Machine-learning estimates, not calculations

compound, symmetry, case, theory, remark, result
alpha-Al2O3, R-3c, As on O's site next to Be on Al's site, surrogate HSE, -, binding energy E_b for (As_{O}-Be_{Al})•• formed from As_{O}••• + Be_{Al}′ (> 0 is attractive) 3.21 eV
monoclinic hafnia, P2₁/c, interstitial Mn atom adjacent to an O monovacancy, surrogate HSE, -, binding energy E_b for (V_{O}-Mnᵢ)′′ formed from V_{O}′ + Mnᵢ′ (> 0 is attractive) 1.04 eV
diamond cubic silicon, -, substitutional Mg adjacent to substitutional C, estimated HSE, -, binding energy E_b for E_F at midgap (> 0 is attractive) 1.03 eV
zinc-blende GaAs, F-43m, Ba on Ga's site next to C on As's site, ML-estimated HSE, shallow levels aren't counted, double acceptor level (-/2-) above E_v 0.78 eV
wurtzite gallium(III) nitride, -, interstitial vanadium atom adjacent to a Hf-for-Ga substitution, ML-predicted HSE, -, binding energy E_b for (Hf_{Ga}-vanadiumᵢ)•• formed from Hf_{Ga}• + vanadiumᵢ• (> 0 is attractive) -0.17 eV
3C-silicon carbide, F4̄3m, Se-for-Si substitution adjacent to an Al-for-Si substitution, estimated HSE, shallow levels aren't counted, donor level (+/0) above E_v 2.12 eV
wurtzite aluminum nitride, -, interstitial Li atom adjacent to a Sc-for-Al substitution, surrogate HSE, -, binding energy E_b for E_F at the CBM (> 0 is attractive) 0.85 eV
HZO (HfZrO₄), Pc, "Hf monovacancy adjacent to an Al-for-Hf substitution, long-range-ordered alloy", ML-HSE, -, binding energy E_b for neutral defects (> 0 is attractive) 1.15 eV